Estimates, from a fitted model

# ML-estimated formation enthalpy per atom [eV/atom]; ML-estimated hardness [HV]; ML-estimated Debye temperature [K]
CaNd2Ta2Co2O12 -2.9, 1126, 463
CrSO5 -1.7, 745, 502
IS2 0.01, 79, 141
H2Pd -0.03, 319, 321
RhY2 -0.63, 255, 185
Nb1.028Ta0.1S2 -1.2, 505, 323
NbCr6 0.03, 841, 531
cubic PbBr4 (space group Pa-3) -0.57, 42.8, 103
AsAu 0.03, 193, 161
NCl5 0.12, 47.5, 162
LuAs5O14 -1.8, 586, 372
Ge2Pd -0.34, 481, 257
W2Rb2O7 -2.3, 372, 275
Gd2Mn2Sn -0.46, 357, 248
PtTl2Br4 -0.73, 54, 107
Pt2Dy2O7 -2.2, 1273, 403